Estimates, from a fitted model

Columns: ML-estimated band-gap energy [eV]; ML-estimated formation energy [eV/atom]
Cs2Si3(BiS5)2 | 2.13 -0.86
Ge0.6Sn0.4S | 1.37 -0.45
KScP2S7 | 2.60 -0.99
B2As | 2.16 -0.05
CsDyCdS3 | 3.20 -1.67
Zr0.95Zn0.05O2 | 5.35 -3.74
InAl1.8Ga0.2Sb3 [No. 9] | 1.19 -0.23
CuS3AuSe [No. 11] | 0.96 -0.12